Neural-network predictions for real and hypothetical materials (not simulated directly):

With ML-r²SCAN+rVV10, we obtain for Rb2La4CeInCl16 (P2_1/c) an estimated band-gap energy of 1.26 eV.
Calculations on the (311) surface of Tb6Mg23 (Fm-3m) with ML-DFT-r2SCAN yield a surface energy σ of 0.97 J/m².